Surrogate-model predictions

ML-predicted r²SCAN+rVV10 gives ZrW2(100) [Fd-3m]/Cs2S3(010) [Cmc2_1] (remark: this method failed a lab check: work of separation) a work of separation (WoS) of 2.6 J/m^2.
ML-predicted r²SCAN+rVV10 predicts that Si2N2O(100) [Cmc2_1]/K2SiF6(111) [Fm-3m] has a work of separation (WoS) of 0.3 J/m^2.
ML-predicted r²SCAN+rVV10 gives P-4m2 AlInAs2(112) [zincblende (110)] on R-3m KSmS2(10-14) a work of separation (WoS) of 0.6 J/m^2.
ML-predicted r²SCAN+rVV10 gives a film of Al3Sc(111) on Nb2O5(100) (B-type pentoxide structure) (remark: this method failed a lab check: a work of adhesion's change between two substrates) an interfacial cleavage energy of 1.5 J/m^2.
ML-predicted r²SCAN+rVV10 predicts that Pm-3n V3Ge(111) on P-3m1 ZrTe2(0001) has a work of separation (WoS) of 2.2 J/m^2.
ML-predicted r²SCAN+rVV10 gives LiGa(110) [Fd-3m]/VIr3(110) [Pm-3m] a work of separation (WoS) of 3.8 J/m^2.
ML-predicted r²SCAN+rVV10 gives BN(0001) [P6_3/mmc]/Xe(111) [Fm-3m] a work of separation (WoS) of 0.2 J/m^2.
ML-predicted r²SCAN+rVV10 gives Pd3Sn(111) [Pm-3m]/BeSiN2(100) [Pna2_1] (remark: this method failed a lab check: work of separation) a work of separation (WoS) of 2.4 J/m^2.
ML-predicted r²SCAN+rVV10 gives Pd3Sn(111) [Pm-3m]/Ti3InN(111) [Pm-3m] a work of separation (WoS) of 3.9 J/m^2.
ML-predicted r²SCAN+rVV10 predicts that ZrSi2(010) [Cmcm]/B6O(01-12) [R-3m] (remark: this method failed a lab check: work of separation) has a work of separation (WoS) of 3.8 J/m^2.
ML-predicted r²SCAN+rVV10 predicts that P63/mmc Tm(0001) on Fm-3m PtIn2(110) has a work of separation (WoS) of 2.9 J/m^2.
ML-predicted r²SCAN+rVV10 predicts that Li3Sb(110) [Fm-3m]/GeSe(100) [Pnma] has a work of separation (WoS) of 0.7 J/m^2.
ML-predicted r²SCAN+rVV10 predicts that Cmcm ZrSi2(021) on Fm-3m TiC(100) has a work of separation (WoS) of 2.4 J/m^2.
ML-predicted r²SCAN+rVV10 predicts that AgBr(111) [Fm-3m]/AlNbO4(001) [C2/m] has a work of separation (WoS) of 0.3 J/m^2.
ML-predicted r²SCAN+rVV10 gives TaRu(101) [P4/mmm]/PbTe(110) [Fm-3m] (remark: this method failed a lab check: work of separation) a work of separation (WoS) of 1.7 J/m^2.
ML-predicted r²SCAN+rVV10 predicts that TbHg(111) [Pm-3m]/ZrNi3(0001) [P6_3/mmc] has a work of separation (WoS) of 3.2 J/m^2.
ML-predicted r²SCAN+rVV10 predicts that SrSn(001) [Cmcm]/Cu2CdSiTe4(001) [I-42m] (remark: this method failed a lab check: work of separation) has a work of separation (WoS) of 0.9 J/m^2.
ML-predicted r²SCAN+rVV10 predicts that Fe3Si(110) [Fm-3m]/BaO(100) [Fm-3m] (remark: this method failed a lab check: work of separation) has a work of separation (WoS) of 1.3 J/m^2.
ML-predicted r²SCAN+rVV10 gives Pt3Ge(101) [I4/mcm]/Mo5Si3(101) [I4/mcm] a work of separation (WoS) of 3.9 J/m^2.